Surrogate-model predictions

Formula; Space group; Case; Functional; Remark; Result
monoclinic HfO₂; P2₁/c; nearest-neighbor Cu_Hf–Al_Hf pair; ML-estimated hybrid DFT (HSE06); shallow levels aren't counted; (2-/3-) CTL above the VBM 2.38 eV
SiC; F4̄3m; vacancy-mediated niobium diffusion on the carbon sublattice, 3C, net charge 0; ML-predicted DFT (r2SCAN); -; migration barrier 5.25 eV
α-Al2O3; R-3c; interstitial F next to interstitial K; ML-predicted hybrid DFT (HSE06); -; binding energy of the complex for Fermi level at the conduction band minimum (> 0 is attractive) 0.31 eV
rutile GeO₂; -; nearest-neighbor Niᵢ–Coᵢ pair; ML-hybrid DFT (HSE06); shallow levels aren't counted; (3+/2+) CTL below the CBM 1.8 eV
wurtzite GaN; P6₃mc; nearest-neighbor Mnᵢ–Feᵢ pair; ML-predicted hybrid DFT (HSE06); -; binding energy of the complex for Feᵢ (q = 0) + Mnᵢ (q = 0) → (Feᵢ-Mnᵢ) (q = 0) (> 0 is attractive) 0.64 eV
zinc-blende GaAs; F-43m; Te on As's site next to interstitial Cu; surrogate hybrid DFT (HSE06); -; binding energy of the complex for Fermi level at the valence band maximum (> 0 is attractive) -0.26 eV
monoclinic Ga₂O₃; -; nearest-neighbor Si_Ga–Fe_Ga pair; ML-hybrid DFT (HSE06); shallow levels aren't counted; (2+/+) CTL above the VBM 0.39 eV
c-Si; -; nearest-neighbor Mnᵢ–As_Si pair; surrogate hybrid DFT (HSE06); shallow levels aren't counted; (+/0) CTL above the VBM 0.86 eV
TiO2; I41/amd; Ni migration by the interstitial mechanism, anatase, charge 0; ML-estimated DFT (r2SCAN); -; migration barrier 0.65 eV
bixbyite In₂O₃; Ia3̄; nearest-neighbor W_In–W_In pair; estimated hybrid DFT (HSE06); -; binding energy of the complex for Fermi level at the host's own trapped hole's level (> 0 is attractive) -2.49 eV
HfZrO₄; Pc; nearest-neighbor La_Hf–Ag_Hf pair, an ordered alloy; surrogate hybrid DFT (HSE06); shallow levels aren't counted; (+/0) CTL above the VBM 0.6 eV
SiO₂; P3₂21; diffusion of interstitial bromine, α-quartz, singly negative; ML-predicted hybrid DFT (HSE06); -; migration barrier 0.23 eV
wurtzite AlN; -; nearest-neighbor Alᵢ–Te_N pair; ML-hybrid DFT (HSE06); -; binding energy of the complex for Fermi level at the conduction band minimum (> 0 is attractive) 1.4 eV
wurtzite ZnO; -; nearest-neighbor Znᵢ–Niᵢ pair; ML-hybrid DFT (HSE06); -; binding energy of the complex for Niᵢ (q = +2) + Znᵢ (q = +2) → (Niᵢ-Znᵢ) (q = +4) (> 0 is attractive) -1.63 eV
h-BN; P63/mmc; Mg on B's site next to Zn on B's site; surrogate hybrid DFT (HSE06); shallow levels aren't counted; (0/-) CTL below the CBM 3.44 eV
monoclinic ZrO₂; P2₁/c; nearest-neighbor Se_O–Al_Zr pair; ML-hybrid DFT (HSE06); shallow levels aren't counted; (5+/3+) CTL above the VBM 0.64 eV